Surrogate-model predictions

formula, method, remark, interface separation energy [J/m^2]
Rh(111) on a PbWO4(001) (scheelite structure) substrate, estimated r²SCAN+rVV10, this method failed a lab check: a work of adhesion's change between two substrates, 0.99